Estimates, from a fitted model

For each compound: ML-estimated Young's modulus [gigapascals]; ML-estimated Debye temperature [kelvin]; ML-estimated formation enthalpy [eV/atom]; ML-estimated incompressibility [gigapascals]
Ti0.4Zr0.6O2 | 231 595 -3.55 163
Sn3Cr | 82 228 -0.02 68
In8Pd5 | 115 248 -0.57 101
Rb2Na3Al2CoF14 | 66 396 -3.29 50
C4HfNbTaV | 467 632 -0.76 278
Sb1.83Mn1.17Ge | 77 249 -0.11 50.1
Be2Si | 239 959 -0.08 105
Pt5Zn8 | 150 291 -0.49 150